Machine-learning estimates, not calculations

Task: estimate the ML-estimated r²SCAN+rVV10 result for a film of Sr4As2O(001) on Ba3GeO(010).
Answer: W_sep 0.65 J/m²

Q: What does ML-estimated r²SCAN+rVV10 give for a film of Ca2Sn(001) on GdTaO4(001)?
A: The W_sep is 1.03 J/m².